Machine-learning estimates, not calculations

1. Cu₃VS₄ (100) on top of KPrO₂ (10-14): ML-estimated r²SCAN+rVV10 interfacial work of separation 1.08 J m⁻²
2. P-3m1 Ag2F(01-11) on P6/mmm NbAu2(10-10): ML-estimated r²SCAN+rVV10 interfacial work of separation 3.04 J m⁻²
3. cubic CdS (100) on top of KErS₂ (10-14): ML-estimated r²SCAN+rVV10 interfacial work of separation 0.77 J m⁻²
4. TiC (100) on top of RuAl (110): ML-estimated r²SCAN+rVV10 interfacial work of separation 3.51 J m⁻²
5. NiSb (10-10) on top of LiCl (100): ML-estimated r²SCAN+rVV10 (remark: this method failed a lab check: work of separation) interfacial work of separation 0.23 J m⁻²
6. NbP (001) on top of NaHF₂ (11-20): ML-estimated r²SCAN+rVV10 (remark: this method failed a lab check: work of separation) interfacial work of separation 0.87 J m⁻²
7. Si (100) on top of La₂TiO₅ (001): ML-estimated r²SCAN+rVV10 interfacial work of separation 1.96 J m⁻²
8. Fm-3m Au(110) on Im-3m Li(110): ML-estimated r²SCAN+rVV10 interfacial work of separation 2.98 J m⁻²
9. Fm-3m Au(100) on Pnma Ba3GeO(010): ML-estimated r²SCAN+rVV10 (remark: this method failed a lab check: work of separation) interfacial work of separation 1.22 J m⁻²
10. Rh (100) on top of Mg₂Si (111): ML-estimated r²SCAN+rVV10 (remark: this method failed a lab check: work of separation) interfacial work of separation 3.49 J m⁻²
11. Mo (110)–FeB-structured TiSi (210) interface: ML-estimated r²SCAN+rVV10 (remark: this method has passed no lab check, and failed one on pairs that react) interfacial work of separation 4.12 J m⁻²
12. Ta₃B₂ (110) on top of Zr₅Si₃ (10-10): ML-estimated r²SCAN+rVV10 interfacial work of separation 4.99 J m⁻²
13. PbClF (001) on top of RbLuSe₂ (10-11): ML-estimated r²SCAN+rVV10 interfacial work of separation 0.22 J m⁻²
14. Ce (001)–C-terminated tungsten carbide-structured WC (0001) interface: ML-estimated r²SCAN+rVV10 (remark: this method has passed no lab check, and failed one on pairs that react) interfacial work of separation 6.13 J m⁻²
15. I4/m Nb5Te4(100) on Pm-3m RuAl(110): ML-estimated r²SCAN+rVV10 interfacial work of separation 1.24 J m⁻²
16. Ta₂GaC (0001) on top of Nd₂O₂Te (103): ML-estimated r²SCAN+rVV10 (remark: this method failed a lab check: work of separation) interfacial work of separation 1.97 J m⁻²
17. NdB₆ (111) on top of Ti₃Al (20-21): ML-estimated r²SCAN+rVV10 interfacial work of separation 3.1 J m⁻²
18. K₂Se₃ (110) on top of Bi₂O₂S (110): ML-estimated r²SCAN+rVV10 interfacial work of separation 0.46 J m⁻²
19. Ti₈C₅ (0001) on top of SnTe (100): ML-estimated r²SCAN+rVV10 (remark: this method failed a lab check: work of separation) interfacial work of separation 2.97 J m⁻²
20. Y₂BiO₂ (101) on top of Ga (100): ML-estimated r²SCAN+rVV10 interfacial work of separation 1.06 J m⁻²
21. Pa-3 PdAs2(100) on P4/mmm FePt(001): ML-estimated r²SCAN+rVV10 interfacial work of separation 3.28 J m⁻²
22. P42/mnm RuO2(100) on Fm-3m TaN(100): ML-estimated r²SCAN+rVV10 interfacial work of separation 3.44 J m⁻²
23. LaTaO₄ (100) on top of KNdTe₂ (10-14): ML-estimated r²SCAN+rVV10 interfacial work of separation 0.7 J m⁻²
24. Nb₂GaC (0001) on top of BiGaO₃ (001): ML-estimated r²SCAN+rVV10 (remark: this method failed a lab check: work of separation) interfacial work of separation 2.48 J m⁻²
25. PtTe (0001) on top of Ti₆O (10-10): ML-estimated r²SCAN+rVV10 interfacial work of separation 2.74 J m⁻²
26. NdHg (111) on top of InPS₄ (100): ML-estimated r²SCAN+rVV10 (remark: this method failed a lab check: work of separation) interfacial work of separation 2.46 J m⁻²
27. TaSi₂ (10-10) on top of Sc₂Te₃ (001): ML-estimated r²SCAN+rVV10 (remark: this method failed a lab check: work of separation) interfacial work of separation 1.34 J m⁻²
28. cubic TaN (100) on top of AgCu₂PS₄ (010): ML-estimated r²SCAN+rVV10 (remark: this method failed a lab check: work of separation) interfacial work of separation 1.06 J m⁻²
29. Re (0001) on top of YH₂ (111): ML-estimated r²SCAN+rVV10 interfacial work of separation 2.89 J m⁻²
30. Pm-3m CsBr(110) on Fm-3m LuN(100): ML-estimated r²SCAN+rVV10 interfacial work of separation 0.36 J m⁻²
31. P4/mmm CuAu(001) on R-3m NaInSe2(01-12): ML-estimated r²SCAN+rVV10 (remark: this method failed a lab check: work of separation) interfacial work of separation 1.24 J m⁻²
32. KErTe₂ (10-14) on top of Li₃Sb (110): ML-estimated r²SCAN+rVV10 interfacial work of separation 0.73 J m⁻²